These calculated values have been blurred a little, so none is exact

Task: estimate the approximate HSE result for an interstitial H atom neighboring a Ba substitutional on Hf in m-HfO2.
Answer: association energy ((Ba_{Hf}-H_{i})′ formed from Ba_{Hf}′′ + H_{i}•, energy cost of separating the pair) 0.7 eV

Q: What does approximate HSE give for an interstitial F atom neighboring an interstitial F atom in c-In2O3 (remark: F_i–F_i(0) can rearrange into a lower defect; F_i–F_i can rearrange into a lower defect; F_i can rearrange into a lower defect)?
A: The association energy (neutral pair from neutral constituents, energy cost of separating the pair) is -0.4 eV.

Task: estimate the approximate HSE result for an interstitial Cr atom neighboring C on a lattice site in diamond cubic Si.
Answer: association energy (Fermi energy at the valence band edge, energy cost of separating the pair) -0.28 eV

Task: estimate the approximate HSE result for Si on the N site neighboring a P substitutional on Si in β-Si3N4 (remark: some electrons of P_Si–Si_N(-3) may be the host's own; P_Si–Si_N can rearrange into a lower defect).
Answer: association energy ((P_{Si}-Si_{N})′′′ formed from P_{Si}′′ + Si_{N}′, energy cost of separating the pair) 3.23 eV

Q: What does approximate HSE give for a Ta substitutional on Zr neighboring a N substitutional on O in monoclinic ZrO2 (space group P21/c, No. 14)?
A: The association energy (neutral pair from neutral constituents, energy cost of separating the pair) is 3.18 eV.

Q: What does approximate HSE give for Ge on Al's site next to Zn on Al's site in wurtzite AlN (space group P63mc)?
A: The association energy (Fermi energy at mid-gap, energy cost of separating the pair) is 0.38 eV.

Task: estimate the approximate HSE result for a N substitutional on O neighboring a Hf substitutional on Al in theta-Al2O3 (remark: the host may rearrange around Hf_Al–N_O(+3)).
Answer: association energy (Fermi energy at the valence band edge, energy cost of separating the pair) -1.63 eV

Q: What does approximate HSE give for a Sn substitutional on In neighboring a N substitutional on O in indium gallium zinc oxide InGaZnO4 (space group P2/m, No. 10) (an ordered alloy) (remark: N_O–Sn_In(+5) may not be converged; N_O(+4) may not be converged)?
A: The association energy ((N_{O}-Sn_{In})••••• formed from N_{O}•••• + Sn_{In}•, energy cost of separating the pair) is -1.16 eV.